Machine-learning estimates, not calculations

Compound	Theory	Remark	Work of separation W$_{sep}$ [J/m^2]
bcc Li (100) grown on rhombohedral LiPb (10$\bar{1}$1)	estimated r2SCAN+rVV10	-	1.72
CsCl-type PrCd (110) grown on tetragonal SnO$_{2}$ (110)	estimated r2SCAN+rVV10	this method failed a lab check: work of separation	2.63